Estimates from a network trained on simulations for possibly hypothetical materials.

When a-Al2O3 with an Ag3In overlayer is calculated with ML-r²SCAN (remark: a learned potential made the glass; this method failed a lab check), the effective work function is 4.0 eV.
When the (01-12) surface plane of Ti3Pt4AlGe4 (space group #160) is calculated with an ML model of the study of adsorption in HSE06+D4 (starting from r²SCAN's structures), the adsorption energy of O by HSE06+D4 is -1.7 eV.